# Approximate values from a learned model for materials that may not exist (not first-principles results)

Calculations on B-ended CuAl2-structured dimolybdenum boride (001) covered by CuAu(101) with ML-r²SCAN+rVV10 yield an interfacial spacing d of 1.6 angstrom.

With ML-r²SCAN+rVV10, we obtain for indium oxide (11−20) (corundum type) covered by iron(110) an interfacial spacing d of 1.2 angstrom.

Calculations on δ-MoN-structured molybdenum mononitride (10−10) covered by iridium(111) with ML-r²SCAN+rVV10 yield an interfacial spacing d of 1.9 angstrom.

Calculations on rutile-structured osmium dioxide (101) covered by cobalt(0001) with ML-r²SCAN+rVV10 yield an interfacial spacing d of 1.5 angstrom.